Pt8AuZn2 [Immm] by ML-DFT-r2SCAN → predicted energy band gap 0.0 eV